Estimates from a network trained on simulations for materials that may not exist.

Q: What does ML-r²SCAN+rVV10 give for Bi4ThSe4Te4 in I-4, No. 82?
A: The E-modulus is 40.5 GPa.